AsN2H in P2/c, No. 13
functional: ML-r2SCAN
me*: 0.7 mₑ

CdCr2Se3S in Imm2
functional: ML-HSE06
predicted E_gap: 1.4 eV

Sr3P2 in C2/m, No. 12, Si incorporated on the P sublattice
functional: an ML model of the study of a defect (r2SCAN+rVV10, against HSE06's band edges)
remark: further charges may be stable
defect formation energy E_f (EF at midgap, most favorable chemical potentials): 1.2 eV

Se42In39Ag19 glass
functional: ML-r2SCAN+rVV10
remark: a learned potential made the glass
Young's modulus: 40 GPa

(061) CoBaSbTe2 surface in Cmc21, No. 36
functional: ML-r2SCAN+rVV10
surface energy σ: 0.5 J m-2

amorphous Si82Sr10Ca8 oxynitride with 17% N
functional: ML-r2SCAN with HSE06's shift
remark: a learned potential made the glass; this method failed a lab check
predicted Tauc bandgap Eg: 5.8 eV

SrBe2BaSe4 in I-4, No. 82
functional: ML-HSE06
predicted E_gap: 2.9 eV

BaAl3FeSi2Ge2 in Cmcm
functional: ML-r2SCAN
bulk elastic modulus: 81 GPa